Calculated results with some random noise added

compound	space group	case	method	remark	result
monoclinic HfO₂	P2₁/c	N(O)–Nb(Hf)	approximate hybrid DFT (HSE06)	-	binding energy (positive if they attract) (between neutral defects) 2.99 eV
GaN	-	Nᵢ–Nᵢ	approximate hybrid DFT (HSE06)	at or just beyond a band edge in HSE06	transition level above valence band (0/-1) 2.84 eV
monoclinic ZrO2	P21/c	Si on Zr's site next to interstitial F	approximate hybrid DFT (HSE06)	the host may rearrange around Si_Zr–F_i(0); Si_Zr–F_i can rearrange into a lower defect; the host may rearrange around F_i(0); F_i can rearrange into a lower defect	binding energy (positive if they attract) (Si_Zr(0) + F_i(0) → Si_Zr–F_i(0)) 1.27 eV
α-Al₂O₃	R-3c	Cl(O)–Hf(Al)	approximate hybrid DFT (HSE06)	-	transition level above valence band (+2/+1) 6.32 eV
4H-SiC	-	B hopping between interstitial positions, +3 charge state	approximate hybrid DFT (HSE06)	-	migration barrier (within the (0 0 1) plane) 1.98 eV